Estimates, from a fitted model

Columns: ML-estimated elastic modulus [GPa]; ML-estimated volume per atom [Å³]; ML-estimated total thermal conductivity [W/(m K)]
Br1.4Mn1.6 | 33.5 23.8 1.81
ZnZrNi2Sb2 | 128 18.34 3.04
Sr2NdIrO6 | 130 14.17 2.00
Cr0.57Pt0.43Te2 | 62 25.0 3.83
V0.4Fe0.6 | 221 12.03 14.9
HfPtTaFeZrC5 | 303 11.36 7.7
Ir5Pt3 (P63/mcm, hexagonal) | 377 14.46 78
MnO0.06Sb0.94 | 77 21.1 8.1
SrGeSe3 (Pnma, orthorhombic) | 42.4 27.6 0.86
K3AlTe3 | 18.3 38.3 0.78
Yb3SbO7 | 210 12.62 2.40
Re0.37Fe0.63 | 349 12.42 18.3
Al1.4Ga0.6O3 | 338 9.09 10.5
Ga0.8Co5.52Ni0.8Rb0.88 | 113 14.42 14.6
Al3Ir2 | 234 14.61 38.6
GaBW | 341 11.85 25.2